Calculated results with some random noise added

diamond cubic Si (space group Fd-3m), interstitial Co
functional: approximate HSE06
ε(+1/0) − E_V: 1.58 eV

α-Al2O3, C_O-Si_Al pair
functional: approximate HSE06
energy of the 0/-1 transition above the valence band top: 4.45 eV

monoclinic HfO2 (space group P21/c), complex of C in place of one O atom and a C atom occupying an O site
functional: approximate HSE06
remark: a level of C_O–C_O may be missing
transition level for +2/+1 relative to the VBM: 3.82 eV

w-AlN, C atom occupying a N site paired with a Hf atom occupying an Al site
functional: approximate HSE06
(0/-1) level measured from the valence band maximum: 5.84 eV